ML estimates for materials that may not exist.

With ML-r2SCAN+U, we obtain for Rb2MnInCo4TeO14 [P-1] an electron density of states mass of 9.7 m_e.
Calculations on Yb(SO3)Br [Pnma] with ML-r2SCAN yield an electron density of states mass of 19.3 m_e.
With ML-r2SCAN+rVV10, we obtain for C<sub>12</sub>Sr<sub>6</sub>Br<sub>4</sub> [C2/c, #15] an electron density of states mass of 1.76 m_e.
Calculations on TlSbAs2S6 [P21/c, monoclinic] with ML-r2SCAN+rVV10 yield an electron density of states mass of 1.49 m_e.
Calculations on LaBi<sub>3</sub>O<sub>6</sub> [P2<sub>1</sub>/m, #11] with ML-r2SCAN+rVV10 yield an electron density of states mass of 1.33 m_e.
With ML-r2SCAN+U, we obtain for AlTaSe<sub>2</sub>O<sub>8</sub> [P2/c, #13] an electron density of states mass of 3.0 m_e.
With ML-r2SCAN+rVV10, we obtain for RbTeHCl<sub>4</sub>F<sub>2</sub> [P-1, #2] an electron density of states mass of 3.1 m_e.
Calculations on Cs3IrO5 [Cmcm] with ML-r2SCAN yield an electron density of states mass of 8.4 m_e.
Calculations on BaCoCl4 [I41/a, tetragonal] with ML-r2SCAN+U+rVV10 yield an electron density of states mass of 22.6 m_e.
With ML-r2SCAN+rVV10, we obtain for Rb<sub>3</sub>KU<sub>2</sub>Se<sub>6</sub> [C2/m, #12] an electron density of states mass of 7.1 m_e.
Calculations on SrMgOS [P4/nmm] with ML-r2SCAN yield an electron density of states mass of 0.48 m_e.
With ML-r2SCAN, we obtain for EuAgTeO<sub>6</sub> [P-31c, #163] an electron density of states mass of 10.4 m_e.
Calculations on Pb<sub>2</sub>YCeS<sub>6</sub> [C2, #5] with ML-r2SCAN+rVV10 yield an electron density of states mass of 12.3 m_e.
With ML-r2SCAN+U+rVV10, we obtain for Sr3Ga2O5Br2 [I4/mmm] an electron density of states mass of 0.34 m_e.
With ML-r2SCAN+U, we obtain for RbMnCO<sub>3</sub>F [P-1, #2] an electron density of states mass of 0.61 m_e.
With ML-r2SCAN, we obtain for Ac<sub>4</sub>GeOSe<sub>6</sub> [Cm, #8] an electron density of states mass of 1.25 m_e.
Calculations on AgSP [P2<sub>1</sub>/c, #14] with ML-r2SCAN yield an electron density of states mass of 0.98 m_e.
Calculations on RbNa<sub>2</sub>CrH<sub>6</sub> [Pnnm, #58] with ML-r2SCAN yield an electron density of states mass of 1.56 m_e.
With ML-r2SCAN, we obtain for Ba<sub>6</sub>MgAlRhO<sub>12</sub> [Pm, #6] an electron density of states mass of 9.5 m_e.
With ML-r2SCAN+rVV10, we obtain for KCuPbS<sub>2</sub> [C2/m, #12] an electron density of states mass of 0.80 m_e.
With ML-r2SCAN+rVV10, we obtain for C<sub>4</sub>H<sub>3</sub>SiI<sub>2</sub>N<sub>2</sub> [P2<sub>1</sub>/c, #14] an electron density of states mass of 5.7 m_e.
Calculations on Cs<sub>2</sub>MgHF<sub>3</sub> [Immm, #71] with ML-r2SCAN yield an electron density of states mass of 1.36 m_e.
With ML-r2SCAN+rVV10, we obtain for RhIF2 [C2/m] an electron density of states mass of 3.5 m_e.
With ML-r2SCAN+rVV10, we obtain for AgMgCl<sub>3</sub> [R-3, #148] an electron density of states mass of 0.36 m_e.
With ML-r2SCAN+rVV10, we obtain for C10H6BrN3Se [P-1] an electron density of states mass of 5.5 m_e.
With ML-r2SCAN, we obtain for FrCs<sub>3</sub>P<sub>2</sub>O<sub>7</sub> [P-1, #2] an electron density of states mass of 0.46 m_e.
Calculations on CsCuTiSe<sub>3</sub> [P2<sub>1</sub>/m, #11] with ML-r2SCAN+rVV10 yield an electron density of states mass of 2.67 m_e.
With ML-r2SCAN+rVV10, we obtain for PbRhH2F8 [C2/m] an electron density of states mass of 12.0 m_e.
With ML-r2SCAN+U, we obtain for strontium cobalt tungstate [Fm-3m, #225] an electron density of states mass of 3.5 m_e.
With ML-r2SCAN+rVV10, we obtain for ordered CsBr<sub>0.4</sub>Cl<sub>0.6</sub> [C2/m, #12] an electron density of states mass of 0.42 m_e.
Calculations on C<sub>4</sub>F<sub>12</sub>IrNSe<sub>5</sub> [Cc, #9] with ML-r2SCAN+rVV10 yield an electron density of states mass of 10.2 m_e.
With ML-r2SCAN+rVV10, we obtain for AlPSe<sub>3</sub>O [P1, #1] an electron density of states mass of 1.10 m_e.